Approximate values: calculated results with some random noise added.

With approximate r2SCAN (Ansatz, unrelaxed, k points: 4), the segregation energy relative to the bulk for Al substituting for Si in plane 4 (site 4, 4 Si neighbors) at the a-Ti0.50Si0.50/Si interface, sample 9 is about -1.1 eV.
If you need the unrelaxed W_sep for a crystalline TaTiN2 electrode on a-HfO2, with 4.5 O/nm² at the interface (remark: a learned potential made the glass), approximate r2SCAN meta-GGA gives about 4.9 J/m2.
For the intergranular segregation free energy of Sr in Ti at 850 K, approximate r2SCAN meta-GGA yields -0.5 eV.
When a silicon–nitrogen divacancy in sinoite (Si2N2O) (remark: v_N–v_Si can rearrange into a lower defect; v_N(0) can rearrange into a lower defect; v_N can rearrange into a lower defect; v_Si can rearrange into a lower defect) is treated with approximate HSE06 hybrid DFT, the binding energy of the complex (> 0 is attractive) for neutral defects is about 4.7 eV.
In this work, the Ev(GeI2) - Ev(LaOCl) for a LaOCl/GeI2 heterobilayer (remark: this method failed a lab check: barrier for holes) at the approximate r2SCAN+rVV10 with HSE06 band edges level is 1.80 eV.
Estimated three-dimensional migration energy for interstitial chlorine (Cl(i)) diffusion in zinc-blende ZnS (q = -1) (approximate r2SCAN meta-GGA): 0.27 eV.
Question: For Mo0.25W0.75Se2 on ZrSe2 (remark: this method failed a lab check: barrier for holes), what is the Ev(ZrSe2) - Ev(Mo0.25W0.75Se2) in approximate r2SCAN+rVV10 with HSE06 band edges? Answer: about -0.56 eV.
This section concerns a TaSi3 electrode on a-Al2O3 (remark: a learned potential made the glass), whose unrelaxed W_sep in approximate r2SCAN meta-GGA is 1.26 J/m2.
The upper bound on the 3D migration barrier obtained with approximate r2SCAN meta-GGA for interstitial cobalt (Co(i)) diffusion in rhombohedral YOF (q = +1, unpaired electrons: 2) (remark: In r2SCAN the search met a form with two or more host atoms on other elements' sites, 1.6 eV under the path's top) is 3.0 eV.
For reference, the approximate r2SCAN+rVV10 with HSE06 band edges Ec(PbTe) - Ec(Bi2Se3) for PbTe(111) [Fm-3m] deposited on Bi2Se3(0001) [R-3m] is 0.8 eV.
Approximate r2SCAN meta-GGA puts the acceptor level (0/-1) above Ev for gallium-site tin paired with gallium-site lithium in wurtzite GaN (P63mc) at about 0.03 eV.
